Machine-learning estimates, not calculations

Calculations on Fd-3m LiZn(110) on P63/mmc Co(0001) with surrogate r2SCAN+rVV10 yield a work per unit area to separate the interface into two free surfaces of 3.1 J/m2.

With surrogate r2SCAN+rVV10, we obtain for a film of tetragonal ZnF2(100) on monoclinic BiO2(111) a work per unit area to separate the interface into two free surfaces of 1.1 J/m2.

With surrogate r2SCAN+rVV10, we obtain for Im-3m Ir3Ge7(110) on P-4m2 InGaSb2(100) [zincblende (110)] (remark: this method failed a lab check: work of separation) a work per unit area to separate the interface into two free surfaces of 1.4 J/m2.

Calculations on Ni(111) on CeO2(111) (fluorite structure) with surrogate r2SCAN+rVV10 (remark: this method failed a lab check: a work of adhesion's change between two substrates) yield a reversible work per unit area to separate the interface into two free surfaces of 1.9 J/m2.

With surrogate r2SCAN+rVV10, we obtain for a film of hexagonal Mg(0001) on orthorhombic Ag2BaSnS4(010) (remark: this method failed a lab check: work of separation) a work per unit area to separate the interface into two free surfaces of 1 J/m2.

Calculations on a film of body-centered tetragonal In(001) on TiO2(112) (I41/amd) with surrogate r2SCAN+rVV10 (remark: this method failed a lab check: work of separation) yield a work per unit area to separate the interface into two free surfaces of 0.6 J/m2.

With surrogate r2SCAN+rVV10, we obtain for a film of cubic YIr2(100) on cubic LaPd3(100) a work per unit area to separate the interface into two free surfaces of 3.6 J/m2.

Calculations on Rh(111) on ZnO(11−20) (wurtzite structure) with surrogate r2SCAN+rVV10 (remark: this method failed a lab check: a work of adhesion's change between two substrates) yield a reversible work per unit area to separate the interface into two free surfaces of 1.7 J/m2.